Formula, Space group, System, Theory, Remark, Result
"P42/mnm MgF2(101) on Fm-3m Ir(100), fit 2", -, -, ML-r2SCAN+rVV10, this method failed a lab check, work per unit area to separate the interface into two free surfaces 1.00 J/m^2
Ge solute in Ni at 900 K, -, -, ML-r²SCAN, -, free energy change per solute atom on segregation from the bulk to grain boundaries -0.36 eV
ordered Cd0.75Zn0.25Te0.0625S0.9375, "R3m, no. 160", -, ML-r²SCAN, -, effective mass of holes 0.87 m_0
amorphous Ge0.7Ti0.3O1.41N0.16/gallium nitride interface, -, -, ML-r2SCAN with hybrid band edges, a learned potential made the glass; this method failed a lab check, conduction band offset (barrier for electrons) 1.14 eV
a-Se0.5Ge0.27Sb0.23, -, -, an ML model of a learned potential, -, mass per unit volume 4.94 g/cm^3
stack with Sr oxide between amorphous SiO2 and amorphous HfO2 at a coverage of 3.6×10¹⁴ cations/cm², -, -, ML-r²SCAN, a learned potential made the glass; this method failed a lab check; the HfO2 is largely crystalline, threshold voltage shift -1.148 V
Cs2PtBr2Cl2, "Pmm2, no. 25", -, ML-r2SCAN+rVV10, -, electron band mass 0.93 m_0
CsBiClF3, I-42m, -, ML-r²SCAN, -, total (electronic + ionic) dielectric constant 17.3
"yttrium scandate/NaxAg1−xTaO3 (x = 0.5), strained to Ba0.5Sr0.5HfO3 (001)", -, -, an ML model of a dielectric-dependent hybrid + spin-orbit coupling, this method failed a lab check, VBO (YScO3 relative to Na0.5Ag0.5TaO3) -0.39 eV
OSc, P21/m, (100) surface, ML-r²SCAN, -, E_vac − E_F 3.09 eV
carbon, "P63/mmc, no. 194", single copper impurity atom, ML-r2SCAN+rVV10, -, ΔH_sol (elemental solute reference) 6.87 eV
AlP13H8Br4N8, "P-1, no. 2", -, ML-r2SCAN+rVV10, -, predicted bandgap energy 2.44 eV
Hf3Zn2C2 (0001), "R-3m, no. 166", -, an ML model of the study of adsorption in HSE06 (starting from r2SCAN's structures), -, H adsorption energy (HSE06) -0.23 eV
amorphous P43Hf28La16Ni13 oxide, -, -, ML-r2SCAN+rVV10, a learned potential made the glass, Young's modulus 75 GPa
titanium disilicide (010) (Fddd)/germanium telluride (110) (Fm-3m), -, -, ML-r2SCAN+rVV10 with HSE06 band edges, this method failed a lab check, n-type SBH 0.33 eV
Cd3TeS2 (11-1), "Cc, no. 9", -, ML-r2SCAN+rVV10, -, ionization potential (IP) 5.93 eV
a-Zn0.56Ti0.44O1.44, -, -, ML-r2SCAN+rVV10, a learned potential made the glass, Young's modulus 104 GPa
W8Sb16O47Se, "P1, no. 1", -, ML-G0W0 with spin-orbit coupling, -, predicted bandgap energy 2.61 eV
Ni2Rh6Ag, "C2/m, no. 12", -, ML-HSE06, -, predicted bandgap energy 0.00 eV
TmCuO2, P3m1, "Tm/Cu site exchange, charge: 0", ML-r2SCAN+U, -, site-exchange energy for two neighboring atoms 3.57 eV
erbium antimonide/aluminum phosphide (001), -, -, ML-r²SCAN, -, interfacial energy 0.67 J/m^2
Ag2GeTeS2, "Fdd2, no. 43", -, ML-HSE06, -, predicted bandgap energy 1.25 eV
"InxGa1−xAs (x = 0.3125)/aluminum arsenide, strained to AlAs0.25Sb0.75 (001)", -, -, ML-HSE06 + spin-orbit coupling, this method failed a lab check, VBO (In0.3125Ga0.6875As relative to AlAs) 0.44 eV
calcium iodide (0001) (P-3m1)/zirconium silicate (100) (I41/amd), -, -, ML-r2SCAN+rVV10 with HSE06 band edges, -, VBO (CaI2 relative to ZrSiO4) 2.15 eV